Properties predicted by machine learning (not calculations)

According to ML-r²SCAN, Ti2OsN [R-3m] has an RMS Fermi velocity of 4.72 ×10⁵ m/s.